# Learned estimates of DFT results for materials that may not exist (not first-principles results)

K₃AlAs₂ (P1̄), Si_Al defect, in the growth that favours it most; ML-r2SCAN+rVV10 with HSE06 band edges (remark: further charges may be stable); formation energy with Fermi level in mid gap: 0.0 eV
BaSb₂O₆ (P3̄1m), N_Sb defect, in the growth that favours it most; ML-r2SCAN with HSE06 band edges (remark: further charges may be stable); formation energy with Fermi level in mid gap: 6.5 eV
Ga₂TeSe₂ (I4₁md), F_Se defect, in the growth that favours it most; ML-r2SCAN+rVV10 with HSE06 band edges (remark: further charges may be stable); formation energy with Fermi level in mid gap: 1.6 eV
Cu₂In₂SeS₃ (C2), Cr_Cu defect, in the growth that favours it most; ML-r2SCAN with HSE06 band edges (remark: further charges may be stable); formation energy with Fermi level in mid gap: 1.1 eV